Surrogate-model predictions

β-carborundum, pair made of P replacing Si and Ge replacing Si (PSi–GeSi) | ML-estimated hybrid DFT (HSE06) | Eb for neutral pair from neutral constituents (energy released on pairing): -0.01 eV